Compound  Symmetry  System  Functional  Remark  Result
junction between In0.25Ga0.75N and Mg0.1875Cd0.0625Zn0.75O on a (0001) GaN substrate  -  -  ML-HSE06 + SOC  this method failed a lab check  valence band offset (first layer relative to the second layer) 0.29 eV
TaGe2  Cmcm  (111) surface  ML-RPBE  -  ΔE_H (RPBE) 0.01 eV
Sc5Ti4In5N15  C2/m  -  ML-DFT (PBEsol)  -  rigidity modulus 114 GPa
manganese (Mn)  P6_3/mmc  (11-20) slab  ML-r2SCAN meta-GGA  -  work function φ 4.02 eV